| Formula | Symmetry | System | Method | Result |
|---|---|---|---|---|
| K<sub>4</sub>Zr<sub>2</sub>TiO<sub>16</sub>C<sub>4</sub> | C2/c, No. 15 | - | ML-r2SCAN with spin–orbit coupling | valence-band spin-splitting energy 0.00 meV |
| Al<sub>2</sub>CaTeO<sub>6</sub> | C2/c, No. 15 | temp. 300 K | ML-r²SCAN | frequency at 90% cumulative lattice thermal conductivity 200 cm-1 |
| MgCdS<sub>2</sub> | I-42d, No. 122 | - | ML-r²SCAN | Froehlich coupling parameter of the electron polaron 0.80 |
| Rb<sub>2</sub>BaCuP<sub>6</sub>O<sub>12</sub> | Fmmm, No. 69 | - | ML-r²SCAN | m<sub>h</sub>* along c 4.9 m₀ |
| LiYC<sub>2</sub>O<sub>6</sub> | C2/c, No. 15 | - | ML-r²SCAN | density 3.32 g/cc |
| NiFeHf<sub>2</sub>P<sub>2</sub> | I-42d, No. 122 | - | ML-r²SCAN | Debye temperature (Θ<sub>D</sub>) 448 K |
| CaCuVO<sub>9</sub>P<sub>2</sub> | Pnma, No. 62 | - | ML-r2SCAN+U and HSE06 | refr. index 1.81 |
| Lu<sub>2</sub>OCl<sub>4</sub> | P4<sub>2</sub>/n, No. 86 | - | ML-r²SCAN | highest LO phonon frequency at Γ 572 cm-1 |
| CsGd3GeS7 | P63 | - | ML-r²SCAN | maximum thickness-mode electromechanical coupling coefficient k_t² 9.43 % |
| AgMg<sub>3</sub>B<sub>4</sub> | P-6m2, No. 187 | neutral vacancy on the magnesium sublattice (V<sub>Mg</sub>), Mg-rich chemical potentials | ML-r²SCAN | change in net magnetic moment -0.01 μ_B |
| Au6Ag2In | Immm | - | ML-r²SCAN | square root of the mean-square Fermi velocity 11.1 ×10⁵ m/s |
| Ir<sub>6</sub>NiZn<sub>11</sub> | P-1, No. 2 | - | ML-r²SCAN | saturation magnetization 0.019 T |
| HCu<sub>4</sub>P<sub>3</sub>O<sub>12</sub> | C2/c, No. 15 | temp. 300 K | ML-r²SCAN | κ<sub>L</sub>,c 2.08 W/mK |
| Li<sub>2</sub>S(110) with a Co<sub>2</sub>Si(100) overlayer | - | - | ML-r2SCAN+rVV10 | shortest nearest-neighbor distance across the interface 2.19 angstrom |
| Nb<sub>6</sub>Li<sub>5</sub>CsO<sub>12</sub> | P-3, No. 147 | temp. 300 K | ML-r²SCAN | median v<sub>g</sub> of heat-carrying phonons 3.51 km/s |
| Ir<sub>2</sub>Sc<sub>6</sub>SeS<sub>3</sub> | C2/m, No. 12 | - | ML-r2SCAN+rVV10 | ε<sub>2</sub>^inter(1 eV) 14.6 |
| ZnYGe | P-6m2, No. 187 | - | ML-r²SCAN | smallest principal Drude plasma energy ħω_p 3.91 eV |
| PdCaSr | P2<sub>1</sub>/m, No. 11 | - | ML-r²SCAN | reflectance at a wavelength of 650 nm 64.3 % |
| VCrPdO<sub>6</sub> | P2<sub>1</sub>, No. 4 | - | ML-r²SCAN | c-axis electron effective mass 1.83 m₀ |
| La2Ir3ZnSn4 | P-4m2 | - | ML-r²SCAN | DOS at the Fermi level (SOC included) 0.578 per eV per atom |
| NaZn<sub>2</sub>BiO<sub>3</sub>Cl<sub>2</sub> | R32, No. 155 | - | ML-r²SCAN | maximum squared thickness-shear coupling factor 2.0 % |
| FeLa<sub>3</sub>BS<sub>7</sub> | P6<sub>3</sub>, No. 173 | - | ML-r²SCAN | m<sub>n</sub>* parallel to the (001) plane 10.6 m₀ |
| LaAgS<sub>2</sub>O<sub>8</sub> | P-1, No. 2 | - | ML-r²SCAN | c-axis electron effective mass 23.4 m₀ |
| BiDyO<sub>4</sub> | I4<sub>1</sub>/a, No. 88 | - | ML-r2SCAN shifted to the HSE06 gap | direct absorption edge (α = 1 μm⁻¹) 2.34 eV |